# ML estimates for possibly hypothetical materials

## non-crystalline Si₀.₈₁Al₀.₁₁La₀.₀₈O₀.₆₀₃N₀.₈₆₈
ML-r2SCAN+rVV10 results
remark: a learned potential made the glass
E-modulus: 167 GPa

## amorphous Ga41Si35Zn13In11 oxide
ML-r2SCAN+rVV10 results
remark: a learned potential made the glass
E-modulus: 86 GPa

## non-crystalline Si₆Ge₄Se₉₀
ML-r2SCAN+rVV10 results
remark: a learned potential made the glass
E-modulus: 11.7 GPa

## a-Co₄₈Hf₃₉W₁₃
ML-r2SCAN results
remark: a learned potential made the glass; the modulus is about 15% above a fully relaxed glass's
E-modulus: 126 GPa

## non-crystalline As₂₀Se₅₈Te₂₂
ML-r2SCAN+rVV10 results
remark: a learned potential made the glass
E-modulus: 15.3 GPa

## non-crystalline 58.2SiO₂–17Al₂O₃–15.6B₂O₃–9.2P₂O₅ (mol%)
ML-r2SCAN+rVV10 results
remark: a learned potential made the glass
E-modulus: 59 GPa

## non-crystalline Sb₃₁Si₂₈Te₂₆Se₁₅
ML-r2SCAN+rVV10 results
remark: a learned potential made the glass
E-modulus: 26.4 GPa

## non-crystalline Si₀.₅Y₀.₃Al₀.₂O₀.₄₃₃N₀.₈₇₈
ML-r2SCAN+rVV10 results
remark: a learned potential made the glass
E-modulus: 160 GPa

## a-Ni₅₇Al₃₀Ta₁₃
ML-r2SCAN results
remark: a learned potential made the glass; the modulus is about 15% above a fully relaxed glass's
E-modulus: 139 GPa

## non-crystalline Mg₄₀P₆Se₂₅Te₂₉
ML-r2SCAN+rVV10 results
remark: a learned potential made the glass
E-modulus: 36.2 GPa

## non-crystalline 72.6ZnO–27.4Y₂O₃ (mol%)
ML-r2SCAN+rVV10 results
remark: a learned potential made the glass
E-modulus: 97 GPa

## non-crystalline 45.9B₂O₃–22.5Al₂O₃–11.7Ga₂O₃–19.8WO₃ (mol%)
ML-r2SCAN+rVV10 results
remark: a learned potential made the glass
E-modulus: 52.8 GPa